Estimates, from a fitted model

# ML-estimated band gap E_g [eV]
BiSBr0.1F0.9 is 1.78
Sr2Br2O is 4.96
Al2SiPbSe6 is 2.29
Cu2SeO3 is 2.48
SiAsTe3 is 0.77
Rb4PbI6 is 3.24
Pb0.75Sr0.25S is 1.34
Zn2.96Cd0.04SrTa2O9 is 4.08
Mn2RuO6 is 0.46
SrAg3ErSeS3 is 1.68
Ba2InF7 is 7.15
Pr3Si2O8Cl (C2/c) is 5.89
CdAg2SnS4 is 1.82
Na2CdSi2S6 (Cc, #9) is 3.29
Ca3Te2O7 is 4.05
HoGa3S6 is 2.76
Sm2MnO4 is 3.15
Y4Ti(SO)4 is 0.98
KIn4Au7Se14Br6 is 1.64
Hf0.99Nb0.01F4 (C2/c, #15) is 6.76
CsSn0.06Ge0.94Br3 is 2.36
MoO9SrW2 is 1.95
Nb1.9Se0.1AgPS10 is 1.74
K2Pd0.85Ni0.15Se10 is 1.45